Within ML-DFT-r2SCAN, C dissolved in Ir at 650 K is found to have a free energy change per solute atom on segregation from the bulk to grain boundaries of -1.20 eV.
I dissolved in Cu at 400 K was studied in ML-DFT-r2SCAN, where its free energy change per solute atom on segregation from the bulk to grain boundaries equals -1.32 eV.
Within ML-DFT-r2SCAN, Te dissolved in Ni at 650 K is found to have a free energy change per solute atom on segregation from the bulk to grain boundaries of -0.93 eV.
Te dissolved in Ni at 600 K was studied in ML-DFT-r2SCAN, where its free energy change per solute atom on segregation from the bulk to grain boundaries equals -0.93 eV.
Bi dissolved in Cu at 500 K was studied in ML-DFT-r2SCAN, where its free energy change per solute atom on segregation from the bulk to grain boundaries equals -1.04 eV.
Within ML-DFT-r2SCAN, Ba dissolved in Mo at 900 K is found to have a free energy change per solute atom on segregation from the bulk to grain boundaries of -2.49 eV.
Within ML-DFT-r2SCAN, Sn dissolved in Cu at 450 K is found to have a free energy change per solute atom on segregation from the bulk to grain boundaries of -0.63 eV.